Approximate values from a learned model for possibly hypothetical materials (not simulated directly)

Calculations on Zn on Bi's site in Sr2BiScO6 (P21/c) (in the growth that favours it most) with ML-r²SCAN with HSE06 band edges (remark: further charges may be stable) yield a formation energy with Fermi level in mid gap of 2.35 eV.
Calculations on TaAl3 on H-terminated diamond(111) with ML-r2SCAN meta-GGA yield an interface energy of 0.79 J/m².
Calculations on hexagonal AlSn (P63/mmc, hexagonal) with ML-r2SCAN meta-GGA yield a phonon-limited resistivity at 300 K of 8.1 μΩ cm.
Calculations on a missing F atom in tetragonal SrMgAsF (P4/nmm, tetragonal) (in the growth environment that most promotes this defect) with ML-r²SCAN with HSE06 band edges (remark: further charges may be stable) yield a formation energy with Fermi level in mid gap of 0.23 eV.
With ML-r²SCAN+rVV10 with HSE06 band edges, we obtain for a hexagonal TaB2 (10-11)/tetragonal ZrO2 (001) stack (remark: this method failed a lab check) an electron barrier of 1.21 eV.
Calculations on Li6FeNiO8 (P-1) with ML-r²SCAN+U (remark: without LO-TO splitting) yield a highest zone-center phonon frequency of 691 cm-1.
With ML-RPBE, we obtain for the (10-10) face of hexagonal TaNb3N4 (P-6m2, hexagonal) an adsorption energy of N by RPBE of -1.69 eV.
Calculations on the tetragonal InGaP2 (001) [zincblende (100)]/monoclinic BiS2 (10-1) interface with ML-r²SCAN+rVV10 (remark: this method failed a lab check) yield a work of separation of 1.08 J/m².
Calculations on tetragonal Pa5Sc3 (P4/mmm, tetragonal) with ML-r2SCAN meta-GGA yield a formation energy of 0.07 eV/atom.
With ML-r²SCAN+rVV10, we obtain for non-crystalline Zr0.63Ge0.37O2 (remark: a learned potential made the glass) a Young's modulus of 110 GPa.
Calculations on the (011) face of orthorhombic MnGe (Pnma, orthorhombic) with ML-r2SCAN meta-GGA yield an adsorption energy of N by r2SCAN of 0.04 eV.
Calculations on amorphous As41Al28Y24Ta7 oxide with ML-r2SCAN meta-GGA (remark: a learned potential made the glass) yield a formation energy of -2.79 eV/atom.